Estimated by a model fitted to DFT

crystal	symmetry	system	functional	remark	result
ferroelectric orthorhombic hafnium oxide	-	F_{O}–Co_{i}	ML-predicted hybrid DFT (HSE06)	-	E_bind for (F_{O}-Co_{i})′′ from F_{O}′ + Co_{i}′ (positive means attraction) 0.91 eV
4H-SiC	P63mc	Cr on C's site next to Si on C's site	surrogate hybrid DFT (HSE06)	shallow levels aren't counted	charge-state transition level (3+/2+) referenced to the VBM 0 eV